Pt with La in solid solution (600 K) by ML-DFT-r2SCAN => Gibbs energy of GB segregation -1.4 eV
Pd with B in solid solution (600 K) by ML-DFT-r2SCAN => Gibbs energy of GB segregation -0.3 eV
P-doped hcp-Co at 600 K by ML-DFT-r2SCAN => Gibbs energy of GB segregation -0.8 eV
Ni with Se in solid solution (900 K) by ML-DFT-r2SCAN => Gibbs energy of GB segregation -0.9 eV
V-doped hcp-Co at 550 K by ML-DFT-r2SCAN => Gibbs energy of GB segregation -0.2 eV
Ni with Ru in solid solution (600 K) by ML-DFT-r2SCAN => Gibbs energy of GB segregation -0.2 eV
H in Ir at 600 K by ML-DFT-r2SCAN => Gibbs energy of GB segregation -0.6 eV
Pd with Nb in solid solution (450 K) by ML-DFT-r2SCAN => Gibbs energy of GB segregation -0.1 eV
Al with Ir in solid solution (800 K) by ML-DFT-r2SCAN => Gibbs energy of GB segregation -0.6 eV
Zr-doped hcp-Co at 600 K by ML-DFT-r2SCAN => Gibbs energy of GB segregation -0.9 eV
Ru with Ta in solid solution (700 K) by ML-DFT-r2SCAN => Gibbs energy of GB segregation -0.3 eV
Al in Mo at 550 K by ML-DFT-r2SCAN => Gibbs energy of GB segregation -0.2 eV